Estimated by a model fitted to DFT

According to ML-HSE06, N on O's site next to Y on Si's site in α-quartz SiO2 (P3221) has a pair binding energy ((N(O)–Y(Si))× formed from N(O)× + Y(Si)×, positive if bound) of 1.69 eV.

According to ML-estimated HSE06, an O-on-Zr antisite adjacent to Nb incorporated on the Zr sublattice (O(Zr)–Nb(Zr)) in monoclinic zirconium dioxide (P2₁/c) has a pair binding energy (neutral defects, positive if bound) of 1.09 eV.

At the ML-HSE06 level, Fe at an interstitial site adjacent to Ge incorporated on the Ti sublattice (Feᵢ–Ge(Ti)) in rutile titania (P4₂/mnm) shows a pair binding energy ((Ge(Ti)–Feᵢ)•••• formed from Ge(Ti)× + Feᵢ••• + h⁺, positive if bound) of 0.12 eV.

According to ML-predicted HSE06, N at an interstitial site adjacent to H at an interstitial site (Nᵢ–Hᵢ) in diamond (carbon) has a pair binding energy ((Hᵢ–Nᵢ)′ formed from Hᵢ× + Nᵢ′, positive if bound) of 2.3 eV.

According to surrogate HSE06, W incorporated on the In sublattice adjacent to W incorporated on the In sublattice (W(In)–W(In)) in InGaZnO₄ (IGZO) (P2/m) (alloy in an ordered configuration) has a pair binding energy ((W(In)–W(In))•••••• formed from W(In)••• + W(In)•••, positive if bound) of -1.84 eV.

At the ML-predicted HSE06 level, H at an interstitial site adjacent to S incorporated on the O sublattice (Hᵢ–S(O)) in α-quartz germania (P3₁21) (remark: shallow levels aren't counted) shows a charge-state transition level (1+/1−) referenced to the VBM of 4.6 eV.

At the ML-HSE06 level, the O self-interstitial adjacent to In incorporated on the Hf sublattice (Oᵢ–In(Hf)) in HfZrO₄ (HZO) (Pc) (alloy in an ordered configuration) shows a pair binding energy (neutral defects, positive if bound) of 0.66 eV.

At the ML-HSE06 level, a substitutional Zn dopant adjacent to a substitutional P dopant (Zn(Ge)–P(Ge)) in diamond-cubic germanium shows a pair binding energy (EF = Ev + Eg/2, positive if bound) of 0.9 eV.

At the ML-predicted HSE06 level, Cr at an interstitial site adjacent to a Si vacancy defect (Crᵢ–v(Si)) in 3C-silicon carbide shows a pair binding energy (neutral defects, positive if bound) of 4.67 eV.

At the ML-r²SCAN level, Ti-vacancy-assisted migration of Ti-site Zr in rock-salt titanium monocarbide shows a migration barrier of 5.28 eV.

According to ML-predicted r²SCAN, diffusion of interstitial P in bulk 2H-molybdenum disulphide (-1 charge state) has a migration barrier of 1.06 eV.

According to ML-predicted HSE06, Cr at an interstitial site adjacent to O incorporated on the N sublattice (Crᵢ–O(N)) in beta-silicon nitride (P6₃/m) (remark: shallow levels aren't counted) has a charge-state transition level (1+/0) under the CBM of 2.59 eV.